CuNaRbP(100) surface in Pmmn by ML-r2SCAN meta-GGA -> specific surface energy 0.3 J/m^2
Ba3YAl2O8 in P2/c by ML-HSE06 hybrid DFT -> predicted VBM–CBM gap 2.3 eV
ordered Na2AgSb0.125As0.5P0.375 in P-1, antisite As on the Na sublattice (As_Na), at the allowed chemical potentials that minimize its formation energy by ML-r²SCAN with HSE06 band edges (remark: further charges may be stable) -> formation energy with the Fermi level at midgap 1.7 eV
La4Ni3Sb8 in P4/mmm, (110) surface by ML-r2SCAN meta-GGA -> r²SCAN adsorption energy of F -2.1 eV
Zn2SnGeAs4 in I-4 by ML-r2SCAN meta-GGA -> formation energy per atom -0.2 eV atom⁻¹
BeCdSi2P4 in I-4, Li on Be's site, in the growth that favours it most by ML-r²SCAN with HSE06 band edges (remark: further charges may be stable) -> formation energy with the Fermi level at midgap 0.3 eV
BaSi/O-terminated diamond(111) stack by ML-r²SCAN with HSE06 band edges (remark: this method failed a lab check) -> n-type SBH 3.3 eV
amorphous Ti53Si35Y12 oxide by an ML model of a learned potential -> mass per unit volume 3.6 g/cm3
MoAl5/AlSb(110) stack by ML-r2SCAN meta-GGA -> specific interface energy γi 1.3 J/m^2
Sc2Tl3NBr10 in Pna21 by ML-HSE06 hybrid DFT -> predicted VBM–CBM gap 2.4 eV
P63/mmc MoTe2(0001) on P63/mmc CuAlO2(11-20) by ML-r²SCAN+rVV10 with HSE06 band edges -> valence band step from CuAlO2 to MoTe2 0.4 eV
Mn8Si9Sb4Pd27 in Pm by ML-r2SCAN meta-GGA -> shear modulus μ 42 GPa
hexagonal Al5C3N(0001)/cubic ZnTe(110), fit 4 by ML-r²SCAN+rVV10 with HSE06 band edges -> valence band step from ZnTe to Al5C3N 0.0 eV
melt-quenched amorphous Si11Sb58Se31 by ML-r²SCAN with HSE06's shift (remark: a learned potential made the glass; this method failed a lab check) -> predicted Tauc gap 0.5 eV
RhRuCu4Sc2 in P-4m2 by ML-r2SCAN meta-GGA -> incompressibility 151 GPa
ZnNi3P4O14 in P21/c by ML-r²SCAN+U -> shear modulus μ 64 GPa